Task: estimate the ML-DFT (r2SCAN) result for Na2Cd2O3 in C2/m, no. 12.
Answer: ΔH_f -1.31 eV/atom

Task: estimate the ML-DFT (r2SCAN) result for ScTlAs2Pt10 in I4/mmm.
Answer: B_0 192 GPa

Q: What does ML-DFT (r2SCAN) give for TiSiSb in P4/nmm, no. 129?
A: The ΔH_f is -0.46 eV/atom.

Task: estimate the ML-HSE06+D3 result for Cu2BrF3 in Cmc21, no. 36.
Answer: predicted band gap 2.82 eV

Task: estimate the ML-DFT (r2SCAN) result for a (103)-oriented surface of Sc2Ti2Cu2O in I4/mmm, no. 139.
Answer: surface energy per unit area 1.75 J/m²

Task: estimate the ML-r²SCAN+rVV10 result for scheelite-structured PbWO4(101) covered by Pt(001) (remark: this method failed a lab check).
Answer: W_sep 0.84 J/m²

Q: What does ML-r²SCAN with HSE06 band edges give for a Te_Cd center in BaMg3CdTe5 in P213, no. 198 (growth conditions most conducive to defect formation) (remark: further charges may be stable)?
A: The formation energy with the Fermi level at midgap is 1.34 eV.

Task: estimate the ML-r²SCAN+rVV10 result for Cs5Li5Hf3Zr2Se15 in I-42m.
Answer: electron effective mass 1.07 m_0

Q: What does ML-hybrid DFT (HSE06) give for BeBiP in C2/c, no. 15?
A: The predicted band gap is 0.00 eV.

Q: What does ML-DFT (r2SCAN) give for Y6Hf5Ti4Al18V4 in Pmma, no. 51?
A: The modulus of rigidity is 74 GPa.

Task: estimate the ML-r²SCAN+rVV10 result for anti-rutile-structured Ti2N(111) covered by TiN(001) (remark: this method failed a lab check).
Answer: W_sep 2.58 J/m²

Task: estimate the ML-r²SCAN+U result for Co3Sb2Ru4O12 in P1, no. 1 (remark: without LO-TO splitting).
Answer: highest-frequency Γ mode without LO–TO splitting 678 1/cm

Q: What does ML-r²SCAN+rVV10 give for the bcc Nb(100)/monoclinic Ta2O5(100) interface (remark: this method failed a lab check)?
A: The W_sep is 2.44 J/m².

Task: estimate the ML-hybrid DFT (HSE06) result for Ga2GeS in C2/c, no. 15.
Answer: predicted band gap 1.27 eV

Task: estimate the ML-r²SCAN+rVV10 result for Rb4BeAg2Se4 in Pnnm, no. 58 (T = 300 K).
Answer: isotopically pure κ_ph 0.48 W/mK

Task: estimate the ML-r²SCAN+rVV10 with HSE06 band edges result for Zn(0001)/monolayer Bi2Te3 (remark: this method failed a lab check).
Answer: Φ_Bn -0.67 eV

Q: What does ML-r²SCAN+U give for Bi7Cu16TaMg32 in C2, no. 5?
A: The modulus of rigidity is 31.3 GPa.

Task: estimate the ML-r²SCAN+rVV10 result for the 1T-PdTe2(0001)/orthorhombic PdS2(001) interface (remark: this method failed a lab check).
Answer: W_sep 0.42 J/m²

Task: estimate the ML-DFT (r2SCAN) result for SrNdCuS3 in Pnma, no. 62.
Answer: ion-clamped dielectric constant 6.30

Q: What does an ML model of a learned potential give for amorphous Ga23Ge13As4Te60?
A: The density is 5.19 g/cm^3.

Q: What does ML-HSE06 + spin-orbit coupling give for InAs/Zn0.75Mg0.25Se0.3125Te0.6875 on Al0.625Ga0.375Sb(001) (remark: this method failed a lab check)?
A: The hole barrier from the first layer into the second layer is 0.37 eV.

Task: estimate the ML-DFT (r2SCAN) result for a (100)-oriented surface of Ba3Sn2O7 in I4/mmm, no. 139 (from the bulk band edges).
Answer: ionisation energy 4.80 eV

Task: estimate the ML-DFT (r2SCAN) result for Hf5Ge3 in P63/mcm, no. 193.
Answer: average linear thermal expansion coefficient at room temperature 7.9 ppm/K

Task: estimate the ML-r²SCAN+rVV10 result for the cubic Fe(111)/orthorhombic PtSi(101) interface (remark: this method failed a lab check).
Answer: W_sep 3.89 J/m²

Q: What does ML-r²SCAN+rVV10 with HSE06 band edges give for rhombohedral Sr3P2O8(0001) on an orthorhombic Zn2SnO4(010) [spinel (110)] substrate, fit 2?
A: The hole barrier from the film into the substrate is -0.92 eV.

Q: What does ML-r²SCAN+rVV10 give for RaSrI4 in P212121?
A: The ΔH_f is -2.02 eV/atom.

Q: What does ML-r²SCAN+rVV10 give for AlSbSe3 in Cmc21, no. 36 (remark: without LO-TO splitting)?
A: The highest-frequency Γ mode without LO–TO splitting is 407 1/cm.

Task: estimate the ML-G0W0 with spin-orbit coupling result for AgScTe2 in P-1, no. 2.
Answer: predicted band gap 1.00 eV

Task: estimate the ML-r²SCAN+rVV10 with HSE06 band edges result for Fm-3m Ag(111) on R-3m Sr3P2O8(01-12), fit 2 (remark: this method failed a lab check).
Answer: Φ_Bn 3.59 eV

Task: estimate the ML-r²SCAN+rVV10 result for amorphous Ta65Sc29Sb6 oxide (remark: a learned potential made the glass).
Answer: formation energy -3.15 eV/atom

Task: estimate the ML-r²SCAN+rVV10 result for Th6Fe12Co24Sb7P14 in C2/m, no. 12.
Answer: ΔH_f -0.50 eV/atom

Q: What does ML-r²SCAN with HSE06 band edges give for CaPb3 on 6H-SiC(000-1) (remark: this method failed a lab check)?
A: The Φ_Bn is 2.28 eV.